# ML estimates (not first-principles results)

* Ba2WO5 in Pmmm: ML-r2SCAN+U estimated band gap 2.90 eV
* Al$_2$InSr$_5$ in I4/mcm, tetragonal: ML-DFT (r2SCAN) estimated band gap 0.00 eV